# A fitted model's guesses for real and hypothetical materials

Task: estimate the ML-r2SCAN with hybrid band edges result for SiGe3 covered by a-Mg0.7Hf0.3O1.3 (remark: a learned potential made the glass; this method failed a lab check).
Answer: conduction band discontinuity (insulator relative to the semiconductor) 2.35 eV

Q: What does ML-r2SCAN with hybrid band edges give for GaN covered by a-Sr0.9Zr0.1O1.1 (remark: a learned potential made the glass; this method failed a lab check)?
A: The conduction band discontinuity (insulator relative to the semiconductor) is 1.19 eV.

Task: estimate the ML-r2SCAN with hybrid band edges result for 1L MoS2 covered by a-Sm0.6Pr0.4O1.5 (remark: a learned potential made the glass; this method failed a lab check; 4f levels left out).
Answer: conduction band discontinuity (insulator relative to the semiconductor) 3.39 eV

Q: What does ML-r2SCAN with hybrid band edges give for GaAs covered by a-La0.6Si0.4O1.24N0.31 (remark: a learned potential made the glass; this method failed a lab check)?
A: The conduction band discontinuity (insulator relative to the semiconductor) is 2.16 eV.

Task: estimate the ML-r2SCAN with hybrid band edges result for GaAs covered by a-Be2Y2O5 (remark: a learned potential made the glass; this method failed a lab check).
Answer: conduction band discontinuity (insulator relative to the semiconductor) 2.37 eV

Q: What does ML-r2SCAN with hybrid band edges give for GaN covered by a-Ga0.9Ti0.1O1.13N0.28 (remark: a learned potential made the glass; this method failed a lab check)?
A: The conduction band discontinuity (insulator relative to the semiconductor) is 0.38 eV.

Q: What does ML-r2SCAN with hybrid band edges give for GaN covered by a-Mg0.9B0.1O1.5 (remark: a learned potential made the glass; this method failed a lab check)?
A: The conduction band discontinuity (insulator relative to the semiconductor) is 1.77 eV.

Q: What does ML-r2SCAN with hybrid band edges give for InGaP2 covered by a-Si0.7Sc0.3O1.35N0.34 (remark: a learned potential made the glass; this method failed a lab check)?
A: The conduction band discontinuity (insulator relative to the semiconductor) is 2.86 eV.

Task: estimate the ML-r2SCAN with hybrid band edges result for amorphous Al0.6Y0.4O1.29N0.14 on InGaSb2 (remark: a learned potential made the glass; this method failed a lab check).
Answer: conduction band discontinuity (insulator relative to the semiconductor) 2.87 eV

Task: estimate the ML-r2SCAN with hybrid band edges result for GaN covered by a-Si0.8P0.2O2.1 (remark: a learned potential made the glass; this method failed a lab check).
Answer: conduction band discontinuity (insulator relative to the semiconductor) 4.12 eV

Task: estimate the ML-r2SCAN with hybrid band edges result for 4H-SiC covered by a-B0.5Si0.5O0.39N0.91 (remark: a learned potential made the glass; this method failed a lab check).
Answer: conduction band discontinuity (insulator relative to the semiconductor) 2.48 eV

Task: estimate the ML-r2SCAN with hybrid band edges result for InGaSb2 covered by a-Al0.7Y0.3O0.91N0.39 (remark: a learned potential made the glass; this method failed a lab check).
Answer: conduction band discontinuity (insulator relative to the semiconductor) 2.60 eV